Machine-learning estimates, not calculations

zinc blende silicon carbide, (Cl_C + Na_Si) complex; surrogate HSE06 (remark: shallow levels aren't counted); (+2/+1) defect level above the top of the valence band: 0.29 eV